Estimates, from a fitted model

Columns: ML-estimated band-gap energy [electron volts]; ML-estimated mean atomic volume [Å³/atom]; ML-estimated enthalpy of formation [eV per atom]; ML-estimated melting point [K]; ML-estimated bulk modulus K [GPa]
Ba4Hf3Se9Cl2 is 1.7, 28.5, -2.0, 1600, 46.9
SrPb0.6Si0.4O3 is 2.4, 13.44, -2.5, 1700, 137
Li<sub>2</sub>ZnSnO<sub>4</sub> is 4.0, 10.87, -2.1, 1600, 98
CeBrO<sub>0.95</sub>P<sub>0.05</sub> is 3.0, 21.4, -3.2, 1700, 56
CaZnGe3O8 is 4.7, 12.51, -2.2, 1500, 104
Ba2PdBr6 is 2.0, 32.2, -1.8, 910, 24.3
Zn<sub>0.28</sub>Cd<sub>0.72</sub>O is 2.6, 12.71, -1.4, 1600, 142
GaCu<sub>0.4</sub>Ag<sub>0.6</sub>O<sub>2</sub> is 2.2, 11.79, -1.5, 1600, 179
Zr<sub>0.13</sub>Ti<sub>0.87</sub>S<sub>3</sub> is 1.1, 18.65, -1.3, 1300, 46.9
La<sub>2</sub>O<sub>2.76</sub>N<sub>0.24</sub> is 4.2, 17.16, -3.5, 2200, 111
EuMg<sub>3</sub>Mn<sub>4</sub>O<sub>12</sub> is 1.3, 9.87, -2.5, 1800, 196
SbAs2S9 is 2.2, 25.7, -0.15, 600, 12.2
HfCuS<sub>2</sub> (I-42d) is 1.6, 18.39, -1.3, 1600, 84
Cu<sub>5</sub>B<sub>3</sub>O<sub>9</sub>F is 2.4, 10.40, -1.7, 1300, 99
Cu<sub>2</sub>Ag<sub>2</sub>SnS<sub>4</sub> is 1.2, 20.4, -0.32, 1000, 58
CaY2S3.8O0.2 is 3.0, 22.7, -2.5, 1900, 72